amorphous Se49Ge42Te9; ML-r2SCAN+rVV10 (remark: a learned potential made the glass); E 24 GPa
amorphous SiO2-Ta2O5 (molar ratio 95.8:4.2); ML-r2SCAN (remark: a learned potential made the glass); static k value 4.3
Fm-3m PbTe(100) on Pa-3 PtAs2(100); ML-r2SCAN+rVV10 (remark: this method failed a lab check); work of separation W_sep 0.9 J m-2
Ti2Ga/SiGe(001) Schottky junction; ML-r2SCAN with HSE06 band edges (remark: this method failed a lab check); electron Schottky barrier 0.5 eV
V3Ir/InGaAs2(110) Schottky junction; ML-r2SCAN with HSE06 band edges (remark: this method failed a lab check); electron Schottky barrier -0.1 eV
amorphous SiO2-ZnO-Al2O3 (molar ratio 74.1:20.1:5.8); ML-r2SCAN+rVV10 (remark: a learned potential made the glass); mass density (ρ) 2.7 g cm⁻³
NaLaSe2 (R-3m), As on Se's site; an ML model of the study of a defect (r2SCAN+rVV10, against HSE06's band edges) (remark: further charges may be stable); E_form (mid-gap Fermi level, growth conditions favoring the defect) 1.0 eV
C5H2N2O6U (P-1), (3-10) surface; ML-RPBE; E_ads(O) from RPBE 2.7 eV
monoclinic LiBTeO5 (Cc); ML-HSE06; estimated bandgap energy 4.2 eV
amorphous Si0.66B0.34O1.59N0.16; ML-r2SCAN+rVV10 (remark: a learned potential made the glass); mass density (ρ) 2.1 g cm⁻³
monoclinic Cs3PrO3 (C2/m); ML-HSE06 (remark: 4f levels left out); estimated bandgap energy 3.3 eV
CaP2TeO8 (I4); ML-r2SCAN; effective mass of electrons 1.9 m0